A fitted model's guesses.

## rhombohedral NaTaN₂ [R3]
ML-hybrid DFT (HSE06) results
energy of formation: -0.90 eV per atom

## monoclinic Li₄PbPtO₆ [Pm], (111) face
ML-DFT (r2SCAN) results
surface energy: 1.01 J/m²

## tetragonal SrCrSF [P4/nmm], Sr antisite on the Cr site (Sr_Cr), in the growth limit that most favours this defect
ML-r²SCAN with HSE06 band edges results
remark: further charges may be stable
formation energy with Fermi level in mid gap: 2.97 eV

## In₀.₁₂₅Al₀.₆₈₇₅Ga₀.₁₈₇₅N/Al₀.₉₃₇₅In₀.₀₆₂₅N heterostructure, coherently strained to (101̄0)-oriented Al₀.₆₂₅Ga₀.₃₇₅N
ML-HSE06 + SOC results
remark: this method failed a lab check
electron barrier from the first layer into the second: 0.55 eV

## a-SiO₂/a-HfO₂ (oxide layer: 75% Sn + 25% Nb)
ML-DFT (r2SCAN) results
remark: a learned potential made the glass; this method failed a lab check; the HfO2 is largely crystalline
threshold shift: -0.092 V

## trigonal Ba₂Sr₄Mn₃Au₃O₁₈ [P3]
ML-DFT (r2SCAN) results
shear modulus: 28.7 GPa

## monoclinic Zr₂Pt₇ [C2/m]
ML-DFT (r2SCAN) results
resistivity at 300 K: 25.5 μΩ cm

## tetragonal Gd₃Y₄ScO₁₂ [P4₃2₁2], (102) face
ML-DFT (r2SCAN) results
ionization potential: 5.10 eV

## Ti2Ni9Pt [P4/mmm]
ML-DFT (r2SCAN) results
plasma frequency: 2.86 eV

## rhombohedral strontium tin oxide [R3̄], Sn antisite on the Sr site (Sn_Sr), in the growth limit that most favours this defect
ML-r²SCAN with HSE06 band edges results
remark: further charges may be stable
formation energy with Fermi level in mid gap: -0.20 eV

## monoclinic Ca₂(BSe₃)F [P2₁/c]
ML-DFT (r2SCAN) results
hole mass: 0.95 m_e

## tetragonal ThScSn [I4/mmm], (101) face
an ML model of the study of adsorption in HSE06+D4 (starting from r²SCAN's structures) results
adsorption energy of NH3 by HSE06+D4: -1.28 eV

## orthorhombic Na₃MnO₄ [Pmn2₁]
ML-hybrid DFT (HSE06) results
predicted band gap: 3.61 eV

## orthorhombic RaLi₂CdAg₂Sn₂S₈ [P2₁2₁2₁]
ML-r²SCAN and r²SCAN+rVV10 results
electronic permittivity: 5.39

## cubic TaN(100)/cubic TiPtGe(100) stack
ML-r²SCAN+rVV10 with HSE06 band edges results
remark: this method failed a lab check
electron barrier: 1.06 eV

## melt-quenched amorphous Zr₀.₆₄Si₀.₃₆O₁.₈₃N₀.₁₂
ML-DFT (r2SCAN) results
remark: a learned potential made the glass
static dielectric constant: 14.9